crystal; theory; remark; result
K2Te(111) [Fm-3m] covered by SrTiO3(110) [Pm-3m]; ML-r2SCAN+rVV10 with HSE06 band edges; -; VBM of SrTiO3 relative to K2Te -2.30 eV
Pnma NdScO3(100) on I4/mmm Sr3Ti2O7(001); ML-r2SCAN+rVV10 with HSE06 band edges; 4f levels left out; VBM of NdScO3 relative to Sr3Ti2O7 -0.60 eV
HfO2(101) [P42/nmc] covered by TaON(11-1) [P21/c]; ML-r2SCAN+rVV10 with HSE06 band edges; -; VBM of TaON relative to HfO2 1.41 eV
CdS(110) [F-43m] covered by KrF2(112) [I4/mmm]; ML-r2SCAN+rVV10 with HSE06 band edges; -; VBM of KrF2 relative to CdS -2.10 eV